Task: estimate the ML-r2SCAN+rVV10 result for the zircon-type ScPO₄ (100)/Ni (111) interface (remark: this method failed a lab check).
Answer: work of separation 0.82 J m-2

Task: estimate the ML-r2SCAN+rVV10 result for the W-terminated CuAl2-type W₂B (001)/Ir (111) interface (remark: this method failed a lab check).
Answer: work of separation 6.35 J m-2

Q: What does ML-r2SCAN+rVV10 give for the C40-type VSi₂ (0001)/Ag (111) interface (remark: this method failed a lab check)?
A: The work of separation is 2.12 J m-2.

Task: estimate the ML-r2SCAN+rVV10 result for the C49-type ZrSi₂ (001)/Mg (0001) interface (remark: this method failed a lab check).
Answer: work of separation 1.69 J m-2